Estimated by a model fitted to DFT

| crystal | method | remark | result |
|---|---|---|---|
| Cu3NbS4 (110)/OsSb2 (110) interface | ML-r2SCAN+rVV10 | - | interface separation energy 0.91 J m-2 |
| ScF3 (100)/NdOCl (001) interface | ML-r2SCAN+rVV10 | - | interface separation energy 0.78 J m-2 |
| RuAl (100)/NdSe (100) interface | ML-r2SCAN+rVV10 | - | interface separation energy 3.46 J m-2 |
| Im-3m Cs(100) on Im-3m Ta(100) | ML-r2SCAN+rVV10 | - | interface separation energy 0.72 J m-2 |
| MgSiAs2 (001)/MoO3 (100) interface | ML-r2SCAN+rVV10 | - | interface separation energy 0.81 J m-2 |
| SmSF (001)/AlNbO4 (001) interface | ML-r2SCAN+rVV10 | - | interface separation energy 0.42 J m-2 |
| P42/nmc ZrO2(100) on R-3m B(11-20) | ML-r2SCAN+rVV10 | - | interface separation energy 2.02 J m-2 |
| CoSi (100)/Cu3Ge (001) interface | ML-r2SCAN+rVV10 | - | interface separation energy 2.59 J m-2 |
| I-42d CuBSe2(110) on Ima2 Ba2In2O5(100) | ML-r2SCAN+rVV10 | - | interface separation energy 1.63 J m-2 |
| YPt2 (100)/MgAl2C2 (0001) interface | ML-r2SCAN+rVV10 | this method failed a lab check: work of separation | interface separation energy 2.13 J m-2 |
| TiAl (001)/La2Sn2O7 (100) interface | ML-r2SCAN+rVV10 | this method failed a lab check: work of separation | interface separation energy 2.51 J m-2 |
| Co2MnSi (110)/Si (110) interface | ML-r2SCAN+rVV10 | this method failed a lab check: work of separation | interface separation energy 3.58 J m-2 |
| K (110)/PdCoO2 (01−12) (delafossite type) stack | ML-r2SCAN+rVV10 | this method has passed no lab check, and failed one on pairs that react | work of interfacial separation per unit area 1.16 J m-2 |
| TaNi2 (001)/HfS2 (0001) interface | ML-r2SCAN+rVV10 | this method failed a lab check: work of separation | interface separation energy 1.56 J m-2 |
| HfN (100)/CaSe (100) interface | ML-r2SCAN+rVV10 | this method failed a lab check: work of separation | interface separation energy 0.69 J m-2 |
| Ti2GaC (10-10)/Mo (100) interface | ML-r2SCAN+rVV10 | - | interface separation energy 2.85 J m-2 |